MgNiF5 (P21/c) by ML-r2SCAN+U → average speed of sound 3.72 km s⁻¹
PbRbAsS4 (Fmm2) by ML-r2SCAN+rVV10 → predicted spin-orbit-corrected direct band-gap energy 2.08 eV